Estimates, from a fitted model

For each compound: ML-estimated average volume per atom [Å³]; ML-estimated total thermal conductivity [W/m·K]; ML-estimated formation enthalpy [eV per atom]; ML-estimated θ_D [kelvins]; ML-estimated shear modulus [gigapascals]
BaMo₂In₃S₁₂: 25.5 1.26 -0.80 211 14.1
Zr3Co5B2: 12.54 19.5 -0.52 478 99
Gd₃TaO₇: 13.66 1.22 -3.66 413 79
SmPt₃Al₇: 16.73 21.2 -0.87 359 65
ScTi₂Ge₂: 17.36 10.7 -0.80 445 71
CrMo₂Se₄ [Cc]: 19.38 1.89 -0.64 236 34.4
Ca2TaN3: 15.39 4.85 -1.42 392 55
HC₆BrO₂F₄: 13.08 1.57 -0.70 197 4.77
HfGeCo: 15.15 5.4 -0.71 351 88
BaNiTe₂: 28.7 1.03 -1.01 194 18.0
MoV3Ba2O11: 14.46 1.59 -2.71 345 32.6
CeIn₂: 27.6 6.7 -0.57 207 31.9
Ca₂Mg₅Ge₈O₂₂F₂ [C2/m]: 11.91 3.01 -2.57 514 53
Ca₀.₂Zn₀.₈SbO: 19.16 2.48 -1.22 252 25.7
Ga₆Ge₇Rb₆Se₃Te₁₉: 33.9 0.65 -0.58 153 10.5
BaC₀.₅V₁.₅S₂O₆F₆: 14.38 1.18 -2.35 263 14.1